{"compound": "Fm-3m Li3Sb(100) on Pnma CsPbBr3(010)", "method": "ML-r²SCAN+rVV10 with HSE06 band edges", "valence offset (film less substrate) [eV]": 1.81}
{"compound": "Bi2OS2 (001)/InGaSb2 (112) [zincblende (110)]", "method": "ML-r²SCAN+rVV10 with HSE06 band edges", "valence offset (film less substrate) [eV]": -1.16}
{"compound": "ThO2 (110)/Ca4P2O (001)", "method": "ML-r²SCAN+rVV10 with HSE06 band edges", "valence offset (film less substrate) [eV]": -3.46}
{"compound": "I4/mmm La2O2Te(103) on F-43m GaAs(110)", "method": "ML-r²SCAN+rVV10 with HSE06 band edges", "valence offset (film less substrate) [eV]": -0.22}
{"compound": "Sr2TiO4 (001)/Ba2BiSbO6 (01-12)", "method": "ML-r²SCAN+rVV10 with HSE06 band edges", "valence offset (film less substrate) [eV]": -1.07}
{"compound": "CaCd2P2 (0001)/GaAs (110)", "method": "ML-r²SCAN+rVV10 with HSE06 band edges", "valence offset (film less substrate) [eV]": 0.03}
{"compound": "Rb2Se (111)/WS2 (0001), coincidence cell 2", "method": "ML-r²SCAN+rVV10 with HSE06 band edges", "valence offset (film less substrate) [eV]": 0.83}
{"compound": "GdInO3 (10-10)/GaAs (110), coincidence cell 2", "method": "ML-r²SCAN+rVV10 with HSE06 band edges", "remark": "4f levels left out", "valence offset (film less substrate) [eV]": -2.50}
{"compound": "OsSi (100)/SnO2 (110)", "method": "ML-r²SCAN+rVV10 with HSE06 band edges", "valence offset (film less substrate) [eV]": 3.03}
{"compound": "TiPtGe (110)/InN (10-10)", "method": "ML-r²SCAN+rVV10 with HSE06 band edges", "valence offset (film less substrate) [eV]": 1.02}
{"compound": "CuBS2 (103)/WSe2 (0001)", "method": "ML-r²SCAN+rVV10 with HSE06 band edges", "valence offset (film less substrate) [eV]": -0.63}
{"compound": "Pmmn CrSBr(001) on P63mc CdSe(10-10)", "method": "ML-r²SCAN+rVV10 with HSE06 band edges", "valence offset (film less substrate) [eV]": -0.77}